Calculated results with some random noise added

Compound	Space group	System	Method	Remark	Result
HfO2	Pca21	complex of an Al_Hf substitution and Al replacing a Hf atom	approximate HSE06	-	equilibrium binding energy at the conduction band's bottom -0.1 eV
monoclinic Ga2O3	-	Ca on Ga's site next to N on O's site	approximate HSE06	-	binding energy (positive if they attract) (Ca_Ga(-1) + N_O(+4) → Ca_Ga–N_O(+3)) 1.57 eV
zircon-type HfSiO4	-	nearest-neighbor pair of a Si_Hf substitution and Al substituting for Si	approximate HSE06	Al_Si–Si_Hf can rearrange into a lower defect	binding energy (positive if they attract) (Al_Si(-1) + Si_Hf(-2) → Al_Si–Si_Hf(-3)) 0.19 eV
wurtzite AlN	-	one C atom in place of a host N atom next to one C atom in place of a host N atom	approximate HSE06	-	pair binding energy at total charge +2 1.95 eV
4H-SiC	-	nearest-neighbour pair of a single B atom replacing Si and a vacancy on the Si sublattice	approximate HSE06	B_Si–v_Si(-4) may not be converged; B_Si–v_Si can rearrange into a lower defect; v_Si(-4) may not be converged; v_Si can rearrange into a lower defect	binding energy (positive if they attract) (Fermi level at the conduction band's bottom) -1.03 eV
BN	F-43m	empty B lattice site adjacent to Si at a site normally held by B	approximate HSE06	-	Fermi-level-dependent binding energy at the valence band's top -0.16 eV
crystalline InGaZnO4, with Ga and Zn ordered in rows	-	Sn on the Ga site paired with a V_Zn vacancy	approximate HSE06	the host may rearrange around Sn_Ga–v_Zn(+2); a lower state of Sn_Ga–v_Zn(+2) may be missing; the host may rearrange around v_Zn(+1); a lower state of v_Zn(+1) may be missing	binding energy of the +2 complex 0.28 eV
α-quartz SiO2	P3221	1NN complex of the C_O substitutional defect with interstitial Cu	approximate HSE06	-	fixed-charge binding energy for C_O(-1) + Cu_i(+1) → C_O–Cu_i(0) 3.39 eV